{"compound": "tetragonal ScPtZn", "space_group": "I4mm", "method": "ML-DFT-r2SCAN", "ωp [eV]": 4.89}
{"compound": "orthorhombic NbCo6Pd5", "space_group": "Cmmm", "method": "ML-DFT-r2SCAN", "ωp [eV]": 4.02}
{"compound": "Y3Al2Ge2", "space_group": "Immm", "method": "ML-DFT-r2SCAN", "r2SCAN plasma frequency [eV]": 3.10}
{"compound": "tetragonal VRh4Pt5", "space_group": "P4/mmm", "method": "ML-DFT-r2SCAN", "ωp [eV]": 5.94}
{"compound": "Zr15Al4Zn2Sb3", "space_group": "P63mc", "method": "ML-DFT-r2SCAN", "ωp [eV]": 1.79}
{"compound": "trigonal Ti6Co3Sb4Te2S3", "space_group": "P-3m1", "method": "ML-DFT-r2SCAN", "ωp [eV]": 1.70}
{"compound": "hexagonal Y3Mg3IrPdCu", "space_group": "P-6", "method": "ML-DFT-r2SCAN", "ωp [eV]": 3.33}
{"compound": "tetragonal Y2GaNiGe2", "space_group": "P4/mmm", "method": "ML-DFT-r2SCAN", "ωp [eV]": 3.64}
{"compound": "tetragonal Pd4CuZn5", "space_group": "P4/mmm", "method": "ML-DFT-r2SCAN", "ωp [eV]": 6.87}
{"compound": "CaTcB4", "space_group": "P-6m2", "method": "ML-DFT-r2SCAN", "ωp [eV]": 3.28}
{"compound": "YAgSn", "space_group": "Pnma", "method": "ML-DFT-r2SCAN", "ωp [eV]": 1.83}
{"compound": "tetragonal Sr8Ca18Cu3PtN7", "space_group": "I-4m2", "method": "ML-r2SCAN+rVV10", "ωp [eV]": 1.82}